Estimated by a model fitted to DFT

| Compound | Symmetry | System | Theory | Remark | Transition level above valence band (-3/-5) [eV] |
|---|---|---|---|---|---|
| o-HfO2 | Pca2_1 | N–vacancy complex (N_O–v_Hf) | estimated HSE06 | shallow levels aren't counted | 3.08 |